At the ML-r2SCAN+rVV10 with HSE06 band edges level, a film of Pt(100) on PbCl2(101), lattice match 2 (remark: this method failed a lab check) shows an electron barrier of 1.8 eV.
According to ML-r2SCAN+rVV10 with HSE06 band edges, a film of ScPd3(100) on tetragonal BaTiO3(100) (remark: this method failed a lab check) has an electron barrier of 0.1 eV.
At the ML-r2SCAN+rVV10 with HSE06 band edges level, a film of hexagonal C(0001) on BiOCl(001), lattice match 2 (remark: this method failed a lab check) shows an electron barrier of -0.1 eV.
According to ML-r2SCAN+rVV10 with HSE06 band edges, a film of TiSi(110) on Cu2WS4(001) (remark: this method failed a lab check) has an electron barrier of 0.6 eV.
According to ML-r2SCAN+rVV10 with HSE06 band edges, a film of Au(110) on Ba3MgNb2O9(11-20) (remark: this method failed a lab check) has an electron barrier of 1.3 eV.
At the ML-r2SCAN+rVV10 with HSE06 band edges level, a film of CoSn(10-10) on SrZrN2(10-14) (remark: this method failed a lab check) shows an electron barrier of 0.0 eV.
According to ML-r2SCAN+rVV10 with HSE06 band edges, a film of TbHg(110) on cubic C(111) (remark: this method failed a lab check; 4f levels left out) has an electron barrier of 4.3 eV.
According to ML-r2SCAN+rVV10 with HSE06 band edges, a film of hexagonal NbN(10-10) on RuGa2(010), lattice match 2 (remark: this method failed a lab check) has an electron barrier of 0.6 eV.